# Values estimated by a neural network for known or invented materials (not simulated directly)

[ML-r2SCAN+rVV10 with HSE06 band edges] orthorhombic LiCuCdGeS₄ [Pna2₁], native Li interstitial (remark: further charges may be stable): donor level (+/0) above Ev = 2.23 eV
[ML-r2SCAN] orthorhombic Fe₂Ni₃Pd [Cmmm]: shear modulus μ = 84 GPa
[ML-HSE06 with spin–orbit coupling] In₀.₂₅Ga₀.₇₅As₀.₆₈₇₅P₀.₃₁₂₅/AlAs₁₋ₓPₓ (x = 0.125) interface on GaAs(001) (remark: this method failed a lab check): Ec(AlAs₀.₈₇₅P₀.₁₂₅) - Ec(In₀.₂₅Ga₀.₇₅As₀.₆₈₇₅P₀.₃₁₂₅) = 0.11 eV
[ML-r2SCAN+rVV10] 1L-SnS₂/TaN(100): work of adhesion W_adh for rigid separation = 4.62 J/m^2
[ML-r2SCAN] orthorhombic K₂MgAu₄ [Pnma]: formation enthalpy = -0.36 eV/atom
[ML-r2SCAN+rVV10] MgAg(110) on a PbBrF(001) substrate (remark: this method failed a lab check): ideal work of separation (W_sep) = 0.39 J/m^2
[ML-r2SCAN+rVV10 with HSE06 band edges] Pd(111) coating on MgF₂(101): n-SBH = 3.94 eV
[ML-r2SCAN+rVV10 with HSE06 band edges] AlN(0001)B contacted by Nb₃B₄(001), fit 2 (remark: this method failed a lab check): n-SBH = 1.82 eV
[ML-r2SCAN with HSE06's shift] amorphous Si86Mg14 oxynitride with 30% N (remark: a learned potential made the glass; this method failed a lab check): estimated Tauc gap = 5.52 eV
[ML-r2SCAN+U and HSE06] Ho₂Mn₂O₇ pyrochlore: static relative permittivity = 19.5
[ML-r2SCAN+rVV10 with HSE06 band edges] CdZnTe₂(100) [zincblende (110)] grown on CaO₂(001): Ev(CdZnTe₂) - Ev(CaO₂) = 1.25 eV
[ML-r2SCAN, quasi-harmonic to first order] monoclinic LaTbS₂O [C2/c]: mean linear thermal expansion coefficient at room temperature from r2SCAN = 9.6 10⁻⁶/K
[ML-RPBE] WNi6Ir [Fmmm], (010) surface: E_ads(H) from RPBE = -0.54 eV
[ML-r2SCAN with hybrid band edges] GaSb channel with an amorphous Y₀.₇Ca₀.₃O₁.₃₅ dielectric (remark: a learned potential made the glass; this method failed a lab check): electron barrier height = 1.97 eV
[ML-r2SCAN] orthorhombic Sc₂Zn₃In₃ [Pmmm]: shear modulus μ = 48.0 GPa
[ML-r2SCAN with HSE06 band edges] Si(111) contacted by Ta₃Sn, with interfacial Be (remark: this method failed a lab check): n-SBH = 0.43 eV